Estimates, from a fitted model

ML-estimated polycrystalline Young's modulus [GPa]:
GeRh$_{5}$ 257
Fe$_{3.01}$Ge$_{0.99}$N$_{0.95}$ 232
CdH4C4As10 28.8
Cr2OsC 399
HfZrTaTiNbN5 418
Ni$_{3}$Li$_{5}$C$_{3}$ 88
PtNi$_{4}$Ga$_{5}$ (Pm$\bar{3}$m) 124
Ca$_{5}$ZnO$_{6}$ 175
Mg$_{2}$AsO$_{4}$OH 133
Sc$_{1.37}$Yb$_{0.63}$Si$_{2}$O$_{7}$ 204
NbSbMo 197
MgAs 76
CaSm2Al2O7 260
Ti$_{0.6}$W$_{0.4}$C 521
Rh2GaC 204
Hf$_{0.14}$Ta$_{0.86}$C$_{0.94}$ 508
Ti$_{0.55}$Ta$_{0.44}$V$_{0.01}$C$_{0.9}$Al$_{0.1}$ 392
NiZrGe 224
Au$_{3}$Ga 55
Ti$_{0.5}$Nb$_{0.5}$C 502
Pt0.99Ir0.01Si (Pnma) 200
LiVCoS4 61
Tm₂NiSb₂ 111
Ru5Sn2 195